Estimates, from a fitted model

Each compound, then its ML-estimated thermal conductivity [W m⁻¹ K⁻¹]
Ca3SiSe3O14 2.38
ErSbSe2Te 0.77
CoSbSc 4.63
AgSbO2 1.34
Sn2LaKO6 4.13
NdTe12Ru4 2.23
WI4O 0.89
DyYbBr6 0.87
InYbLi2F8 2.41
Si3N3.61S0.1O0.22 29.3
Al2OSe2 2.80
Gd0.14Ho0.86O1.85 3.42
As2Bi3O6Br3 0.86
Nd3Mn0.95Eu0.05Bi5 6.2
K2LiFeF5 1.92
Zr0.9Y0.1O1.926 2.93